* ordered ZnSnAs1.5P0.5 (P2221), Al-on-P substitution (Al_{P}): ML-r2SCAN+rVV10 with HSE06 band edges (remark: further charges may be stable) acceptor ionization energy (0/1-) 0.28 eV
* Ag2CdGeSe4 (I-42m), Hf-on-Se substitution (Hf_{Se}): ML-r2SCAN+rVV10 with HSE06 band edges (remark: further charges may be stable) acceptor ionization energy (0/1-) 0.90 eV
* BaMgAsF (P4/nmm), Cr-on-Mg substitution (Cr_{Mg}): ML-DD-RSH-CAM (remark: further charges may be stable) acceptor ionization energy (0/1-) 1.45 eV
* Zn3AlGaO6 (R3m), vacancy on the Zn sublattice (V_{Zn}): ML-r2SCAN with HSE06 band edges (remark: further charges may be stable) acceptor ionization energy (0/1-) 1.05 eV
* Sr3Sc2O6 (I4/mmm), N-on-O substitution (N_{O}): ML-HSE (remark: further charges may be stable) acceptor ionization energy (0/1-) 1.67 eV
* C12H10N6 (P-1), interstitial N: ML-r2SCAN with HSE06 band edges (remark: further charges may be stable) acceptor ionization energy (0/1-) 2.50 eV
* GaSe (P-6m2), I-on-Se substitution (I_{Se}): ML-r2SCAN+rVV10 with HSE06 band edges (remark: further charges may be stable) acceptor ionization energy (0/1-) 1.41 eV
* Rb3NbSe4 (Pnma), interstitial H: ML-DD-RSH-CAM (remark: further charges may be stable) acceptor ionization energy (0/1-) 2.52 eV
* HoAsO4 (Cmcm), vacancy on the O sublattice (V_{O}): ML-r2SCAN with HSE06 band edges (remark: further charges may be stable; 4f levels left out) acceptor ionization energy (0/1-) 4.83 eV
* Zn2SeS (P3m1), Br on Se's site: ML-r2SCAN with HSE06 band edges (remark: further charges may be stable) acceptor ionization energy (0/1-) 2.78 eV
* BaMo4O8(PO4)2 (I-42m), C on O's site: ML-HSE (remark: further charges may be stable) acceptor ionization energy (0/1-) 2.31 eV
* CrVO4-type AlPO4, O self-interstitial (O_{i}): ML-HSE (remark: further charges may be stable) acceptor ionization energy (0/1-) 3.64 eV
* CsSbAu6S6 (P-6), H interstitial (H_{i}): ML-HSE (remark: further charges may be stable) acceptor ionization energy (0/1-) 1.52 eV
* BaLa2PtO5 (P4/mbm), Y-on-Ba substitution (Y_{Ba}): ML-r2SCAN with HSE06 band edges (remark: further charges may be stable) acceptor ionization energy (0/1-) 2.90 eV
* Be3Zn3In2Cu2Se10 (P1), vacancy on the Zn sublattice (V_{Zn}): ML-HSE (remark: further charges may be stable) acceptor ionization energy (0/1-) 0.28 eV
* Sr2GaTaO6 (I4/m), Br-on-O substitution (Br_{O}): ML-r2SCAN with HSE06 band edges (remark: further charges may be stable) acceptor ionization energy (0/1-) 4.98 eV
* Li2ZrSi3O9 (R-3), Al-on-Zr substitution (Al_{Zr}): ML-HSE (remark: further charges may be stable) acceptor ionization energy (0/1-) 1.08 eV
* ordered In0.2Al0.8Sb (Imm2), Sc-on-Al substitution (Sc_{Al}): ML-HSE (remark: further charges may be stable) acceptor ionization energy (0/1-) 1.51 eV
* Sc2SnTe4 (R-3m), Te antisite on the Sc site (Te_{Sc}): ML-DD-RSH-CAM (remark: further charges may be stable) acceptor ionization energy (0/1-) 0.21 eV
* ordered Cd0.875Zn0.125Te (F-43m), Li-on-Cd substitution (Li_{Cd}): ML-HSE (remark: further charges may be stable) acceptor ionization energy (0/1-) 0.06 eV
* BaGeO3 (P212121), B on Ge's site: ML-HSE (remark: further charges may be stable) acceptor ionization energy (0/1-) 1.82 eV
* HgGa4Sb4Te (R3m), F-on-Te substitution (F_{Te}): ML-r2SCAN+rVV10 with HSE06 band edges (remark: further charges may be stable) acceptor ionization energy (0/1-) 0.22 eV
* Sr2InNbO6 (P21/c), Ni-on-Nb substitution (Ni_{Nb}): ML-HSE (remark: further charges may be stable) acceptor ionization energy (0/1-) 1.04 eV
* Ta2O5 (P21), Ta vacancy: ML-HSE (remark: further charges may be stable) acceptor ionization energy (0/1-) 1.62 eV
* CaZn2Sb2 (P-3m1), Li on Ca's site: ML-r2SCAN+rVV10 with HSE06 band edges (remark: further charges may be stable) acceptor ionization energy (0/1-) 0.01 eV
* Ba3P2Se8 (P21/c), N on Se's site: ML-r2SCAN+rVV10 with HSE06 band edges (remark: further charges may be stable) acceptor ionization energy (0/1-) 0.58 eV
* GeAsSe (Pnna), O-on-Se substitution (O_{Se}): ML-HSE (remark: further charges may be stable) acceptor ionization energy (0/1-) 2.03 eV
* Rb3Zn2F7 (I4/mmm), S-on-F substitution (S_{F}): ML-HSE (remark: further charges may be stable) acceptor ionization energy (0/1-) 3.34 eV
* Be2In2O5 (Ima2), Be on In's site: ML-r2SCAN with HSE06 band edges (remark: further charges may be stable) acceptor ionization energy (0/1-) 1.10 eV
* ordered CdGe0.5Si0.5P2 (I-4), Co-on-Cd substitution (Co_{Cd}): ML-r2SCAN with HSE06 band edges (remark: further charges may be stable) acceptor ionization energy (0/1-) 1.34 eV
* WTe3O12 (R-3), Li-on-Te substitution (Li_{Te}): ML-r2SCAN with HSE06 band edges (remark: further charges may be stable) acceptor ionization energy (0/1-) 1.64 eV
* MgGa3SnP5 (P1), C-on-P substitution (C_{P}): ML-r2SCAN+rVV10 with HSE06 band edges (remark: further charges may be stable) acceptor ionization energy (0/1-) 0.04 eV